Approximate values: calculated results with some random noise added.

Applied to Sc on the Hf site paired with Sc on the Hf site (Sc_Hf–Sc_Hf) in monoclinic Hf1 O4 Zr1 (Pc, an ordered alloy), approximate HSE06 hybrid DFT gives the E_b (positive = bound) for neutral defects as about 2.02 eV.
Within approximate r2SCAN+rVV10 with HSE06 band edges, the VBO (BiClTe − ZrNCl) for a vertical zirconium nitride chloride/BiClTe heterostructure of monolayers (remark: this method failed a lab check: barrier for holes) comes to 1.2 eV.
For the CBO (Si3Ge − Cu2S) of a tetragonal Si3Ge (112) [diamond structure (110)]/tetragonal copper(I) sulfide (100) stack, approximate r2SCAN+rVV10 with HSE06 band edges yields 0.31 eV.
This section concerns Re-doped W at 400 K, whose grain boundary segregation free energy in approximate r2SCAN meta-GGA is -0.45 eV.
Based on approximate r2SCAN+rVV10 with HSE06 band edges, the VBO (In2Se3-down − SnS) for a vertical tin monosulfide/In2Se3-down heterostructure of monolayers (remark: this method failed a lab check: barrier for holes) is estimated at 0.41 eV.
The approximate r2SCAN with HSE06 band edges number for the Schottky barrier height for electrons of the YPb3/AlGaN2 (10-10) metal-semiconductor junction (remark: this method failed its lab check) is about 2.1 eV.
The approximate r2SCAN meta-GGA result for the energy required to form a vacancy of migration of the Pd_Au–V_Au pair in fcc Au is about 0.41 eV.
Question: For Ta on the Hf site paired with C on the O site (Ta_Hf–C_O) in monoclinic HfO2 (P21/c), what is the metastable E_CBM - E(+/0) in approximate HSE06 hybrid DFT? Answer: about 3.5 eV.
For Mg on the Si site paired with Mg on the Si site (Mg_Si–Mg_Si) in quartz (SiO2) (P3221) (remark: Mg_Si–Mg_Si can rearrange into a lower defect; the host may rearrange around Mg_Si(+1); a lower state of Mg_Si(+1) may be missing), the E_b (positive = bound) for p-type limit, E_F = E_v expected from approximate HSE06 hybrid DFT is about 2.11 eV.
The approximate PBE0 data give the E_b (positive = bound) for S_O (q = +2) + Ti_Ga (q = +1) → (S_O-Ti_Ga) (q = +3) for Ti on the Ga site paired with S on the O site (Ti_Ga–S_O) in beta-Ga2O3 (C2/m) as about -1.07 eV.
Question: For W on the Hf site paired with N on the O site (W_Hf–N_O) in monoclinic Hf1 O4 Zr1 (Pc, an ordered alloy) (remark: the host may rearrange around N_O–W_Hf(+7); N_O–W_Hf(+7) may not be converged; a level of N_O–W_Hf may be missing), what is the metastable E(7+/6+) - E_VBM in approximate r2SCAN meta-GGA? Answer: about -0.20 eV.
Entry for H at an interstitial site paired with a vacancy on the S sublattice (H_i–V_S) in 2H-MoS2 (P63/mmc): approximate HSE06 hybrid DFT E_b (positive = bound) for V_S (q = -1) + H_i (q = +1) → (V_S-H_i) (q = 0) = 2.11 eV.
In the approximate r2SCAN meta-GGA description of alumina with a largely disordered Sc3Nb metal gate, with 2 O/nm² at the interface (remark: a learned potential made the glass), the unrelaxed W_sep is 4.22 J m-2.
Going by approximate r2SCAN meta-GGA, the lowest site segregation energy ΔE_seg for Sn-doped Ru at 450 K should be -0.8 eV.
For hafnium oxide with a HfV metal gate (remark: a learned potential made the glass), the unrelaxed W_sep expected from approximate r2SCAN meta-GGA is 3.75 J m-2.
